Machine-learning estimates, not calculations

compound & functional & remark & W_sep [J m-2] \\
\hline
film of trigonal SrMg₂N₂(0001) on hexagonal Li₃As(0001) & ML-estimated r²SCAN+rVV10 & - & 1 \\
film of cubic LaNi₂(100) on cubic Xe(111) & ML-estimated r²SCAN+rVV10 & this method failed a lab check: work of separation & 0.21 \\
film of bcc W(110) on rhombohedral Pd₂₀Te₇(112̄0) & ML-estimated r²SCAN+rVV10 & - & 4.09 \\
film of 413 MAX phase AlTi₄N₃(0001) on cubic Fe(111) & ML-estimated r²SCAN+rVV10 & - & 4.49 \\
Ir(111) bonded to RuB₂(210) (ruthenium diboride type) & ML-estimated r²SCAN+rVV10 & this method has passed no lab check, and failed one on pairs that react & 4.1 \\
film of orthorhombic Hf₃AlN(010) on monoclinic Y₂GeO₅(201̄) & ML-estimated r²SCAN+rVV10 & this method failed a lab check: work of separation & 2.51 \\
Li(110) bonded to B-terminated TaB₂(0001) (aluminium diboride type) & ML-estimated r²SCAN+rVV10 & this method has passed no lab check, and failed one on pairs that react & 3.51 \\
P4/mmm CuAu(101) on Fm-3m TaC(100) & ML-estimated r²SCAN+rVV10 & - & 2.11 \\
film of rhombohedral Ni₃S₂(101̄1) on tetragonal TiAl(001) & ML-estimated r²SCAN+rVV10 & - & 4.11 \\
film of rhombohedral Ni₃Se₂(101̄1) on tetragonal CoSn₂(101) & ML-estimated r²SCAN+rVV10 & - & 1.23 \\
P4/nmm ZrSiSe(001) on P42/mnm SnO2(100) & ML-estimated r²SCAN+rVV10 & this method failed a lab check: work of separation & 0.31 \\
Pnma NiSi(011) on Fm-3m Cu(100) & ML-estimated r²SCAN+rVV10 & - & 3.11 \\
film of orthorhombic IrGe(101) on TaN(101̄1) [P6̄m2] & ML-estimated r²SCAN+rVV10 & - & 4.16 \\
film of hexagonal AlB₂(101̄2) on cubic ZrRh₃(100) & ML-estimated r²SCAN+rVV10 & - & 4.86 \\
Immm K2PtS2(011) on R-3m CaCN2(11-20) & ML-estimated r²SCAN+rVV10 & - & 0.8 \\
film of bcc Na(110) on tetragonal Hf₂Si(101) & ML-estimated r²SCAN+rVV10 & - & 1.07 \\